Estimated by a model fitted to DFT

4H-silicon carbide in P6_3mc, (Al_Si + Be_i) complex
functional: ML-estimated DFT-HSE06
binding energy (positive if they attract) (between neutral defects): 2.38 eV

monoclinic hafnia, (P_Hf + Y_Hf) complex
functional: ML-predicted DFT-HSE06
binding energy (positive if they attract) (Fermi level at mid-gap): 0.61 eV

wurtzite gallium nitride, (C_Ga + W_Ga) complex
functional: estimated DFT-HSE06
binding energy (positive if they attract) (between neutral defects): 1.04 eV

diamond cubic silicon, substitutional Se paired with vanadium at an interstitial site
functional: ML-DFT-HSE06
binding energy (positive if they attract) (between neutral defects): 1.23 eV